Estimates, from a fitted model

For each compound: ML-estimated electrical resistivity [μΩ cm]; ML-estimated volume per atom [Å³]; ML-estimated Debye temperature θ_D [kelvins]; ML-estimated shear modulus [GPa]
HoFe2BOC, 161 11.10 424 79
PtInPd intermetallic, 28.2 16.36 232 48.6
vanadium oxide (V4O3), 116 10.10 559 98
Tm2Ge5Co3, 127 16.00 347 60
PrNb12Rh4, 73 17.60 300 56
GaO4Sr2, 80 13.71 423 54
Sm0.97Dy0.03, 114 33.2 166 19.6
YbCrAsO, 918 16.00 263 40.0